Surrogate-model predictions

R-3m KDyS2(0001) covered by P4/mmm SrNb4O6(001) by ML-predicted r2SCAN+rVV10 (remark: this method failed a lab check: work of separation) -> work of interfacial separation 0.48 J/m²
Pm-3m TbZn(100) covered by I4/mmm Hf3Te2(001) by ML-predicted r2SCAN+rVV10 -> work of interfacial separation 1.84 J/m²
Pnma Ru2Si(010) covered by C2/m TaSb2(20-1) by ML-predicted r2SCAN+rVV10 -> work of interfacial separation 2.39 J/m²
Ir(111) bonded to B-type pentoxide-type Nb2O5(100) by ML-predicted r2SCAN+rVV10 (remark: this method failed a lab check: a work of adhesion's change between two substrates) -> work of separation (WoS) 1.26 J/m²
P63mc ZnO(10-10) covered by Fm-3m Ir(111) by ML-predicted r2SCAN+rVV10 (remark: this method failed a lab check: work of separation) -> work of interfacial separation 1.86 J/m²
R3m MoS2(0001) covered by P42/mnm SnO2(101) by ML-predicted r2SCAN+rVV10 -> work of interfacial separation 0.43 J/m²
P42/n Nb3Si(100) on R-3m PdCoO2(01-15) by ML-predicted r2SCAN+rVV10 -> work of interfacial separation 4.23 J/m²
Fm-3m HoTe(100) covered by Fm-3m TbAs(100) by ML-predicted r2SCAN+rVV10 -> work of interfacial separation 1.39 J/m²
Pm-3m Sc3InN(111) on P63mc CdBr2(0001) by ML-predicted r2SCAN+rVV10 (remark: this method failed a lab check: work of separation) -> work of interfacial separation 1.58 J/m²
Pa-3 PdSb2(100) covered by I4/mcm CoSn2(110) by ML-predicted r2SCAN+rVV10 -> work of interfacial separation 1.59 J/m²
Pnma Ca2Sn(100) covered by P6/mmm FeSn(10-10) by ML-predicted r2SCAN+rVV10 (remark: this method failed a lab check: work of separation) -> work of interfacial separation 1.41 J/m²
Pm-3m TiRe(100) covered by Pm-3m LaZn(110) by ML-predicted r2SCAN+rVV10 -> work of interfacial separation 3.85 J/m²
Pm-3m LaPd3(111) on Pm-3m TbZn(110) by ML-predicted r2SCAN+rVV10 -> work of interfacial separation 2.46 J/m²
P213 CoSi(100) covered by I41md NbP(001) by ML-predicted r2SCAN+rVV10 -> work of interfacial separation 4.22 J/m²
Ca(001) bonded to molybdenum disilicide-type MoSi2(101) by ML-predicted r2SCAN+rVV10 (remark: this method has passed no lab check, and failed one on pairs that react) -> work of separation (WoS) 2.23 J/m²
I4/mcm Zr2Ni(110) covered by P6/mmm YGa2(0001) by ML-predicted r2SCAN+rVV10 -> work of interfacial separation 3.55 J/m²
Ca(111) bonded to B-terminated aluminium diboride-type MgB2(0001) by ML-predicted r2SCAN+rVV10 (remark: this method has passed no lab check, and failed one on pairs that react) -> work of separation (WoS) 3.53 J/m²
Fm-3m AgBr(100) covered by Fd-3m ScNi2(111) by ML-predicted r2SCAN+rVV10 (remark: this method failed a lab check: work of separation) -> work of interfacial separation 2.14 J/m²
P63/mmc Dy(0001) covered by I4/mmm Pt2Si(101) by ML-predicted r2SCAN+rVV10 -> work of interfacial separation 3.86 J/m²
CuZn(110) bonded to TiAl-terminated antiperovskite-type Ti3AlN(001) by ML-predicted r2SCAN+rVV10 (remark: this method has passed no lab check, and failed one on pairs that react) -> work of separation (WoS) 2.79 J/m²
Pm-3m HoRh(111) covered by P63/mmc Mg(0001) by ML-predicted r2SCAN+rVV10 -> work of interfacial separation 2.28 J/m²
P6322 Ni3N(0001) on Fd-3m Ge(110) by ML-predicted r2SCAN+rVV10 (remark: this method failed a lab check: work of separation) -> work of interfacial separation 3.3 J/m²
I4/mmm Sr3Ti2O7(001) covered by Pm-3m YB6(110) by ML-predicted r2SCAN+rVV10 (remark: this method failed a lab check: work of separation) -> work of interfacial separation 2.01 J/m²
P4/nmm LaOBr(001) covered by R-3c Zr3O(0001) by ML-predicted r2SCAN+rVV10 (remark: this method failed a lab check: work of separation) -> work of interfacial separation 0.68 J/m²
P21/c HfO2(10-1) covered by I41md TaAs(103) by ML-predicted r2SCAN+rVV10 (remark: this method failed a lab check: work of separation) -> work of interfacial separation 1 J/m²
Pm-3m YPd3(100) on R-3m Al4C3(0001) by ML-predicted r2SCAN+rVV10 (remark: this method failed a lab check: work of separation) -> work of interfacial separation 2.29 J/m²
Fm-3m Rh2P(100) on P6/mmm LaZn5(0001) by ML-predicted r2SCAN+rVV10 -> work of interfacial separation 4.09 J/m²
Immm V3B4(110) on I4/mcm Zr2Si(101) by ML-predicted r2SCAN+rVV10 -> work of interfacial separation 3.71 J/m²
Fd-3m YPt2(110) covered by Pm-3m TiRu(100) by ML-predicted r2SCAN+rVV10 -> work of interfacial separation 4.23 J/m²
I4/mmm Gd2BiO2(001) covered by Im-3m Nb(100) by ML-predicted r2SCAN+rVV10 -> work of interfacial separation 3.2 J/m²
R-3m Bi(0001) covered by Pm-3m YPd3(110) by ML-predicted r2SCAN+rVV10 -> work of interfacial separation 1.82 J/m²
Fm-3m Rh(100) covered by Fd-3m LuRh2(110) by ML-predicted r2SCAN+rVV10 -> work of interfacial separation 4.18 J/m²